Predictions of a model fitted to DFT for materials that may not exist:

| Compound | Symmetry | Theory | Reflectance at a wavelength of 633 nm [%] |
|---|---|---|---|
| TbPr | Pm-3m | ML-r2SCAN meta-GGA | 55.5 |
| NOSc6Zr2 | Fm-3m, #225 | ML-r2SCAN meta-GGA | 49.1 |
| CuY2 | Pnma, #62 | ML-r2SCAN meta-GGA | 53.9 |
| Rh2Y2Zn | C2/c, #15 | ML-r2SCAN meta-GGA | 51.7 |
| Co4GeSi2Ti2Y2 | Pmc2_1, #26 | ML-r2SCAN meta-GGA | 52.2 |
| GeMn5Sb | P4/mmm, #123 | ML-r2SCAN meta-GGA | 50.8 |
| DyTi2 | Imma | ML-r2SCAN meta-GGA | 56.5 |
| Sc5Al10C2N3 | Cmmm | ML-r2SCAN meta-GGA | 51.3 |